Rough figures, taken from calculations and perturbed at random

Crystal, Space group, System, Functional, Remark, Result
diamond cubic silicon, "Fd-3m, No. 227", Zn_Si, approximate HSE06, -, trap level Et − Ev (−1/−2) 1.12 eV
tetragonal strontium titanate, -, Mg_Ti-Sc_Ti pair, approximate HSE06, "sensitive to the host's soft mode; the perfect host can distort, which the reference lacks", association energy for EF = Ev + Eg/2 (> 0 is attractive) -0.23 eV
ordered Hf₀.₅Zr₀.₅O₂, "Pc, No. 7", "Mg_Hf-Ti_Hf pair, an ordered alloy", approximate HSE06, -, association energy for (Mg_Hf-Ti_Hf) (q = -4) from Mg_Hf (q = -2) + Ti_Hf (q = -2) (> 0 is attractive) -0.88 eV
zinc-blende gallium arsenide, -, O_As-Si_As pair, approximate HSE06, the host may rearrange around O_As–Si_As(-2); the host may rearrange around O_As(-1), association energy for (O_As-Si_As) (q = -2) from O_As (q = -1) + Si_As (q = -1) (> 0 is attractive) -0.23 eV
wurtzite gallium nitride, -, B_Ga-Ca_Ga pair, approximate HSE06, -, association energy for (B_Ga-Ca_Ga) (q = -1) from B_Ga (q = 0) + Ca_Ga (q = -1) (> 0 is attractive) 0.96 eV
zinc-blende cadmium telluride, -, Ag_Cd-In_Cd pair, approximate HSE06, -, association energy for (Ag_Cd-In_Cd) (q = 0) from Ag_Cd (q = -1) + In_Cd (q = +1) (> 0 is attractive) 0.32 eV
m-hafnium oxide, -, S_O-Nᵢ pair, approximate HSE06, S_O–N_i(+6) may not be converged; S_O–N_i can rearrange into a lower defect; N_i can rearrange into a lower defect; a level of S_O–N_i may be missing, association energy for (S_O-Nᵢ) (q = +6) from S_O (q = +4) + Nᵢ (q = +2) (> 0 is attractive) -1.28 eV
4H-SiC, P63mc, C on Si's site next to Si on C's site, approximate HSE06, -, association energy for (C_Si-Si_C) (q = 0) from C_Si (q = 0) + Si_C (q = 0) (> 0 is attractive) 2.51 eV
tungsten diselenide (WSe₂), "P6₃/mmc, No. 194", "hafnium hopping between interstitial positions, bulk 2H, +2 charge state, unpaired electrons: 2", approximate r2SCAN, "r2SCAN's barrier changed by -0.15 eV from the smaller supercell to the larger, so it may not be converged in the cell's size", migration energy barrier Em parallel to the (0 0 1) plane 1.34 eV
monoclinic zirconia, "P2₁/c, No. 14", C_O-Sc_Zr pair, approximate HSE06, C_O–Sc_Zr(+3) has rearranged away from the named sites, trap level Et − Ev (+5/+3) 2.33 eV
low quartz (silica), -, P_Si-Sn_Si pair, approximate HSE06, -, association energy for neutral defects (> 0 is attractive) 1.78 eV
GaSb, F-43m, "He migration by the interstitial mechanism, zinc-blende, charge 0", approximate HSE06, -, migration barrier in all three dimensions 0.05 eV